Machine-learning estimates, not calculations

- wurtzite AlN (P63mc), Fe in place of one Al atom next to Li on the Al site: estimated HSE06 binding energy in the neutral charge state 0.4 eV
- SiC, F_int in the +1 charge state, 3C: ML-predicted r2SCAN activation energy for migration 2.35 eV
- HfO2 (Pca21), Cd interstitial, q = +2, polar orthorhombic: estimated r2SCAN long-range migration barrier 1.59 eV
- hexagonal La2O3 (P-3m1), single C atom replacing La with a single P atom replacing La as its nearest neighbour: ML-estimated HSE06 fixed-charge binding energy for C_La(+1) + P_La(0) → C_La–P_La(+1) 1.63 eV